Surrogate-model predictions

θ-Al2O3 (space group C2/m, #12), tungsten-on-aluminum substitution next to a silicon-on-oxygen substitution (WAl–SiO) by surrogate DFT-HSE06 → binding energy (positive if they attract) (Si_O(+1) + W_Al(+2) → Si_O–W_Al(+3)) 1.2 eV
anatase TiO2 (space group I41/amd), Zn on Ti's site next to a vacancy of O by surrogate DFT-HSE06 → binding energy (positive if they attract) (between neutral defects) 5.81 eV
zinc-blende GaAs (space group F-43m, #216), interstitial fluorine next to interstitial chlorine (F_i–Cl_i) by ML-predicted DFT-HSE06 → binding energy (positive if they attract) (Cl_i(+1) + F_i(-1) → Cl_i–F_i(0)) 0.87 eV
C (space group Fd-3m, #227), platinum on a lattice site next to arsenic on a lattice site (PtC–AsC) by estimated DFT-HSE06 → binding energy (positive if they attract) (As_C(+1) + Pt_C(+1) → As_C–Pt_C(+2)) -1.09 eV
zinc-blende InP (space group F-43m), Mg on In's site next to interstitial Fe by ML-predicted DFT-HSE06 → binding energy (positive if they attract) (between neutral defects) 1.54 eV
bixbyite In2O3 (space group Ia-3, #206), zinc-on-indium substitution next to a strontium-on-indium substitution (ZnIn–SrIn) by surrogate DFT-HSE06 → binding energy (positive if they attract) (Sr_In(-1) + Zn_In(-1) → Sr_In–Zn_In(-2)) -0.23 eV
4H-SiC (space group P63mc), Ti on Si's site next to interstitial C by ML-DFT-HSE06 → binding energy (positive if they attract) (Fermi level at the valence band's top) 0.91 eV
monoclinic HfO2, interstitial nitrogen next to a tellurium-on-oxygen substitution (N_i–Te_O) by surrogate DFT-HSE06 → binding energy (positive if they attract) (Te_O(+2) + N_i(+2) → Te_O–N_i(+4)) 0.03 eV
HfZrO4 (space group Pc, #7), titanium-on-hafnium substitution next to an arsenic-on-hafnium substitution (TiHf–AsHf), chemically ordered alloy by surrogate DFT-HSE06 → binding energy (positive if they attract) (Fermi level at the host's own trapped hole's level) 0.28 eV
MgO (space group Fm-3m, #225), tellurium-on-oxygen substitution next to a gallium-on-oxygen substitution (TeO–GaO) by ML-DFT-HSE06 → binding energy (positive if they attract) (Ga_O(0) + Te_O(0) → Ga_O–Te_O(0)) 1.09 eV
α-quartz GeO2 (space group P3121), Sn on Ge's site next to interstitial H by surrogate DFT-HSE06 → binding energy (positive if they attract) (Fermi level at mid-gap) 0.12 eV
β-Ga2O3, interstitial nitrogen next to a phosphorus-on-oxygen substitution (N_i–P_O) by ML-estimated DFT-HSE06 → binding energy (positive if they attract) (between neutral defects) 1.43 eV
B4 ZnO, interstitial lithium next to an indium-on-zinc substitution (Li_i–In_Zn) by ML-predicted DFT-HSE06 → binding energy (positive if they attract) (In_Zn(+1) + Li_i(+1) → In_Zn–Li_i(+2)) -0.49 eV
2H-MoS2, sodium-on-molybdenum substitution next to a chlorine-on-sulfur substitution (NaMo–ClS) by ML-DFT-HSE06 → binding energy (positive if they attract) (Cl_S(+1) + Na_Mo(-2) → Cl_S–Na_Mo(-1)) 1.81 eV
cubic BAs (space group F-43m, #216), interstitial hydrogen next to a germanium-on-boron substitution (H_i–Ge_B) by estimated DFT-HSE06 → binding energy (positive if they attract) (Ge_B(+1) + H_i(0) → Ge_B–H_i(+1)) 0.06 eV
wurtzite AlN, zirconium-on-aluminum substitution next to an iron-on-aluminum substitution (ZrAl–FeAl) by estimated DFT-HSE06 → binding energy (positive if they attract) (Fe_Al(-1) + Zr_Al(-1) → Fe_Al–Zr_Al(-2)) 0.38 eV
rhombohedral LaAlO3, magnesium-on-aluminum substitution next to a lithium-on-aluminum substitution (MgAl–LiAl) by surrogate DFT-HSE06 → binding energy (positive if they attract) (between neutral defects) 0.69 eV
α-quartz SiO2 (space group P3221), Ba on Si's site next to Te on O's site by ML-predicted DFT-HSE06 → binding energy (positive if they attract) (Ba_Si(-1) + Te_O(0) → Ba_Si–Te_O(-1)) 3.21 eV
Cu2O (space group Pn-3m), Ca on Cu's site next to N on O's site by surrogate DFT-HSE06 → binding energy (positive if they attract) (Ca_Cu(+1) + N_O(0) → Ca_Cu–N_O(+1)) 0.32 eV
sinoite (Si2N2O), interstitial vanadium next to a vacancy on the nitrogen sublattice by estimated DFT-HSE06 → binding energy (positive if they attract) (v_N(+1) + vanadium_i(+1) → v_N–vanadium_i(+2)) 1.75 eV
Si-I, interstitial iron next to interstitial cobalt (Fe_i–Co_i) by surrogate DFT-HSE06 → binding energy (positive if they attract) (Co_i(0) + Fe_i(0) → Co_i–Fe_i(0)) 0.34 eV
C-type Y2O3, tantalum-on-yttrium substitution next to a nitrogen-on-oxygen substitution (TaY–NO) by surrogate DFT-HSE06 → binding energy (positive if they attract) (N_O(0) + Ta_Y(+2) → N_O–Ta_Y(+2)) 0.45 eV
hexagonal GaN, interstitial oxygen next to an oxygen-on-nitrogen substitution (O_i–O_N) by ML-predicted DFT-HSE06 → binding energy (positive if they attract) (O_N(+1) + O_i(-2) → O_N–O_i(-1)) 2.2 eV
diamond-cubic Ge, interstitial sodium next to interstitial carbon (Na_i–C_i) by surrogate DFT-HSE06 → binding energy (positive if they attract) (Fermi level at mid-gap) 0.59 eV
monoclinic ZrO2 (space group P21/c), vacancy of Zr next to interstitial Cu by estimated DFT-HSE06 → binding energy (positive if they attract) (Fermi level at the host's own trapped hole's level) 0.47 eV
zinc-blende BN, rhenium-on-boron substitution next to a chlorine-on-nitrogen substitution (ReB–ClN) by surrogate DFT-HSE06 → binding energy (positive if they attract) (Cl_N(+2) + Re_B(0) → Cl_N–Re_B(+2)) 0.78 eV
InGaZnO4 (space group P2/m), As on Ga's site next to Fe on Zn's site, an ordered alloy by ML-DFT-HSE06 → binding energy (positive if they attract) (Fermi level at mid-gap) -0.57 eV
A-La2O3, phosphorus-on-oxygen substitution next to an iron-on-lanthanum substitution (PO–FeLa) by ML-estimated DFT-HSE06 → binding energy (positive if they attract) (Fe_La(0) + P_O(+2) → Fe_La–P_O(+2)) 2.16 eV
beta-Si3N4, carbon-on-silicon substitution next to a silver-on-silicon substitution (CSi–AgSi) by surrogate DFT-HSE06 → binding energy (positive if they attract) (Ag_Si(0) + C_Si(+1) → Ag_Si–C_Si(+1)) 1.51 eV
zinc-blende SiGe (space group F-43m, #216), interstitial nitrogen next to a phosphorus-on-germanium substitution (N_i–P_Ge), chemically ordered alloy by estimated DFT-HSE06 → binding energy (positive if they attract) (between neutral defects) 1.45 eV
rutile SnO2, yttrium-on-tin substitution next to a silver-on-tin substitution (YSn–AgSn) by ML-DFT-HSE06 → binding energy (positive if they attract) (Ag_Sn(+1) + Y_Sn(0) → Ag_Sn–Y_Sn(+1)) 0.98 eV
zinc-blende GaSb (space group F-43m, #216), vacancy on the antimony sublattice next to a sodium-on-gallium substitution (VSb–NaGa) by ML-predicted DFT-HSE06 → binding energy (positive if they attract) (Na_Ga(-2) + v_Sb(+1) → Na_Ga–v_Sb(-1)) 1.37 eV